Estimates, from a fitted model

ML-estimated band gap [eV]
Li₃Co(BO₂)₅, 4.12
KGaSi3Se8, 2.79
CrSc1.6Bi0.4I2O11, 2.72
AlP₃Br₃N₃F₆, 5.27
Fe₁.₄₁Ni₀.₅₉SiO₄ [Fd3̄m], 2.93
Ag₃S₂BrO₆, 3.63
Rb₃Tm₃Mn₃As₂S₁₂, 1.95
TiZnIn₂O₆, 3.38
Rb₄Sn₃FeI₁₂, 1.42
Sb2Cr6O21 [P-1], 1.75
Sn₀.₂₅Zn₀.₇₅P, 1.48
NiBi₂O₄, 2.48
RbLi₀.₂Na₁.₈I₃O₉, 4.21
TlBa1.88Sr0.12O7H7, 3.55
In₄HgP₄S, 1.11
In₀.₁₈Ga₀.₈₂N, 2.68
KCdN, 0.79
K₁.₉₆Na₀.₀₄SO₄, 7.61
Ca₃EuRu₃O₉ [Ama2], 0.56